Output of a DFT surrogate for materials that may not exist (not first-principles results)

ML-DFT-r2SCAN run on Mg4HfN4 in P-1, No. 2 finished: Poisson ratio = 0.283
ML-DFT-r2SCAN run on YHf3H8 in P6/mmm finished: Poisson ratio = 0.265
ML-DFT-r2SCAN run on CaPtAl3 in Pnma, No. 62 finished: Poisson ratio = 0.260
ML-DFT-r2SCAN run on YMg in Pm-3m finished: Poisson ratio = 0.254
ML-DFT-r2SCAN run on SrAuIn2 in P21/m, No. 11 finished: Poisson ratio = 0.288
ML-r2SCAN+rVV10 run on AgIn5Se4Te4 in P-42m finished: Poisson ratio = 0.306
ML-DFT-r2SCAN run on Sr2Al11Ga2Ru5 in Pmm2, No. 25 finished: Poisson ratio = 0.244
ML-DFT-r2SCAN run on LaYRhGa in Pmma, No. 51 finished: Poisson ratio = 0.339
ML-r2SCAN+rVV10 run on Sb3CoPt3 in I-43m, No. 217 finished: Poisson ratio = 0.371
ML-DFT-r2SCAN run on SrAl2Ge2O8 in P-3, No. 147 finished: Poisson ratio = 0.325
ML-r2SCAN+rVV10 run on ordered GeSe0.8S0.2 in Cc, No. 9 finished: Poisson ratio = 0.224
ML-DFT-r2SCAN run on NdPdO3 in Pnma finished: Poisson ratio = 0.374
ML-DFT-r2SCAN run on Sc11GaCu2NiAg3Pd2 in P-62m finished: Poisson ratio = 0.345
ML-DFT-r2SCAN run on LaInSiN in P4/nmm, No. 129 finished: Poisson ratio = 0.295
ML-DFT-r2SCAN run on SrLa22Sn9N11 in R-3m finished: Poisson ratio = 0.271
ML-DFT-r2SCAN run on Ti3NiIr2ZnAl2 in C2/m, No. 12 finished: Poisson ratio = 0.318